K3Cr4O12(VO4) [Cc, #9] by ML-HSE -> predicted band gap E_g 3.73 eV
La3V2GeP2S2 [P31m, #157] by ML-r2SCAN+rVV10 -> ΔH_f -1.55 eV per atom
silver aluminum gallium selenide (AgAl4GaSe8) [P-42m, #111] by ML-r2SCAN and r2SCAN+rVV10 -> electronic part of the relative permittivity (ε_el) 5.89
Sc-Ni-Rh-Ga compound ScNiRhGa [F-43m, #216] by ML-r²SCAN -> bulk modulus K 160 GPa
KPOF5 [P-1, #2], 300 K by ML-r²SCAN -> monoisotopic lattice thermal conductivity 0.90 W m-1 K-1
strontium zinc arsenide (SrZn2As2) [P-3m1, #164] by ML-r2SCAN+rVV10 -> average electron effective mass 0.183 m₀
glassy 97B2O3-3P2O5 (mol%) by ML-r2SCAN with HSE06's shift (remark: a learned potential made the glass; this method failed a lab check) -> predicted Tauc gap energy E_T 8.02 eV
Pt(001)/KTaO3(110) interface by ML-r2SCAN+rVV10 with HSE06 band edges -> electron injection barrier 0.33 eV
RbNaCeF6 [C2/c] by ML-r²SCAN -> ε(0) 6.8
AgGaSe2(110) (I-42d)/HfO2(011) (Pbca) interface by ML-r2SCAN+rVV10 with HSE06 band edges -> band offset VBM(AgGaSe2) − VBM(HfO2) 2.70 eV
AlGa4BAs2Se6 [Cm, #8] by ML-r2SCAN+rVV10 -> effective mass (holes) 0.80 m₀
glassy Te23Se77 by ML-r²SCAN (remark: a learned potential made the glass) -> static dielectric constant ε_0 14.8
Li2SrPbV2O8 [P-4, #81] by ML-r²SCAN -> average electron effective mass 3.5 m₀
TlSbTe2 [P4/mmm, #123], (201) slab by ML-RPBE -> E_surf 0.03 J m⁻²
strontium calcium manganese oxide (Sr24Ca7MnO32) [R3m, #160] by ML-r²SCAN -> elastic shear modulus 58 GPa
bilayer VI2 by ML-r2SCAN+rVV10 (remark: this method failed a lab check) -> reversible work of separation per unit interface area 0.206 J m⁻²
Sr3PtSn3 [Imm2], (031) surface by ML-RPBE -> nitrogen adsorption energy calculated with the RPBE functional 0.47 eV
BaZrSe3(100) (P4mm) with a Pt(110) (Fm-3m) overlayer by ML-r2SCAN+rVV10 (remark: this method failed a lab check) -> work of separation (WoS) 2.12 J m⁻²
ordered ZnSe0.2S0.8 [I-4m2, #119], (102) slab by ML-r²SCAN -> valence band maximum below the vacuum level 6.24 eV
Cr2Pt3S4O15 [R3m, #160] by ML-r2SCAN and r2SCAN+rVV10 -> ε(0) 6.7
ZnS(100) (F-43m)/ZnSiN2(010) (Pna21) interface by ML-r2SCAN+rVV10 with HSE06 band edges -> band offset VBM(ZnS) − VBM(ZnSiN2) 0.14 eV
Ba10Al6In25Ag3Sn2 [P4/mbm, #127] by ML-r²SCAN -> Drude plasma frequency 2.67 eV
Hf30Sc10Si7B21 [Cm], (110) surface by ML-r²SCAN -> work function Φ 3.61 eV
C13H9AgN4O3 [Cc, #9] by ML-r2SCAN+rVV10 -> effective mass (holes) 9.2 m₀